Machine-learning estimates for possibly hypothetical materials (not calculations).

We ran ML-r2SCAN with HSE06 band edges on a H interstitial defect (H_i) in monoclinic BaWTeO5F2 (P21/c) (remark: further charges may be stable) and found that its (-/0) acceptor level below the conduction band is 0.41 eV.
We ran ML-r2SCAN with HSE06 band edges on Al incorporated on the B sublattice (Al_B) in orthorhombic KNa2BO3 (Pmmn) (remark: further charges may be stable) and found that its (-/0) acceptor level below the conduction band is 0.10 eV.
We ran ML-DD-RSH-CAM on a H interstitial defect (H_i) in orthorhombic calcium tungsten nitride (Ca3WN4) (Pmn21) (remark: further charges may be stable) and found that its (-/0) acceptor level below the conduction band is 1.56 eV.
When N incorporated on the Se sublattice (N_Se) in rhombohedral SrSeF6 (R-3m) is calculated with ML-r2SCAN with HSE06 band edges (remark: further charges may be stable), the (-/0) acceptor level below the conduction band is 3.38 eV.
We ran ML-r2SCAN with HSE06 band edges on Mg on Dy's site in Sr2DyNbO6 (P21/c) (remark: further charges may be stable; 4f levels left out) and found that its (-/0) acceptor level below the conduction band is 3.81 eV.
When N incorporated on the O sublattice (N_O) in tetragonal BaSr2GaO4F (I4/mcm) is calculated with ML-r2SCAN with HSE06 band edges (remark: further charges may be stable), the (-/0) acceptor level below the conduction band is 3.11 eV.
We ran ML-DFT-HSE06 on Li incorporated on the Zn sublattice (Li_Zn) in monoclinic Zn2TeS (Cm) (remark: further charges may be stable) and found that its (-/0) acceptor level below the conduction band is 2.07 eV.
When Mg incorporated on the Li sublattice (Mg_Li) in orthorhombic Li3BS3 (Pnma) is calculated with ML-DFT-HSE06 (remark: further charges may be stable), the (-/0) acceptor level below the conduction band is 0.38 eV.
We ran ML-DFT-HSE06 on Mg incorporated on the In sublattice (Mg_In) in hexagonal indium gallium oxide (InGaO3) (P63/mmc) (remark: further charges may be stable) and found that its (-/0) acceptor level below the conduction band is 2.39 eV.
We ran ML-DFT-HSE06 on N on O's site in Y2O3 (C2/m) (remark: further charges may be stable) and found that its (-/0) acceptor level below the conduction band is 3.60 eV.
We ran ML-r2SCAN with HSE06 band edges on C incorporated on the B sublattice (C_B) in monoclinic Li6Ho(BO3)3 (P21/c) (remark: further charges may be stable; 4f levels left out) and found that its (-/0) acceptor level below the conduction band is 2.31 eV.
When Y incorporated on the Mg sublattice (Y_Mg) in tetragonal magnesium tin nitride (MgSnN2) (I-42d) is calculated with ML-r2SCAN with HSE06 band edges (remark: further charges may be stable), the (-/0) acceptor level below the conduction band is 0.01 eV.
When Na incorporated on the Zn sublattice (Na_Zn) in tetragonal magnesium cadmium zinc telluride (Mg2CdZn2Te5) (I-4m2) is calculated with ML-r2SCAN+rVV10 with HSE06 band edges (remark: further charges may be stable), the (-/0) acceptor level below the conduction band is 2.20 eV.
We ran ML-r2SCAN with HSE06 band edges on Sb incorporated on the Ge sublattice (Sb_Ge) in orthorhombic Li4GeO4 (Cmcm) (remark: further charges may be stable) and found that its (-/0) acceptor level below the conduction band is 1.59 eV.
When a native P interstitial (P_i) in trigonal Si2BP (P3112) is calculated with ML-r2SCAN+rVV10 with HSE06 band edges (remark: further charges may be stable), the (-/0) acceptor level below the conduction band is 0.20 eV.
We ran ML-DFT-HSE06 on N incorporated on the O sublattice (N_O) in trigonal CaSrZn2O2Se2 (P3m1) (remark: further charges may be stable) and found that its (-/0) acceptor level below the conduction band is 1.56 eV.